Surrogate-model predictions

ML-r2SCAN+rVV10 gives I-43d Cu15Si4(100) on I4/m Ti4O5(001) an interfacial work of separation of 1.98 J m-2. ML-r2SCAN+rVV10 predicts that I4/mmm BaO2(001) on P42/nmc HfO2(100) has an interfacial work of separation of 0.77 J m-2. ML-r2SCAN+rVV10 gives ThCl$_{4}$(001)/BaMg$_{2}$P$_{2}$(10$\bar{1}$1) an interfacial work of separation of 0.56 J m-2. ML-r2SCAN+rVV10 gives Cmmm Nb5B6(010) on P6/mmm HfB2(10-11) an interfacial work of separation of 4.12 J m-2. ML-r2SCAN+rVV10 gives a CoAl(110)/β-NaFeO2-structured LiGaO$_{2}$(010) stack (remark: this method failed a lab check: a work of adhesion's change between two substrates) an interfacial work of separation of 1.75 J m-2. ML-r2SCAN+rVV10 predicts that CoAl(111)/Pt$_{3}$Ge$_{2}$(100) has an interfacial work of separation of 4.12 J m-2. ML-r2SCAN+rVV10 predicts that NbAs(103)/HfSi(001) has an interfacial work of separation of 2.18 J m-2. ML-r2SCAN+rVV10 gives Hf$_{2}$Ge(112)/Cu$_{3}$Al(100) an interfacial work of separation of 3.12 J m-2.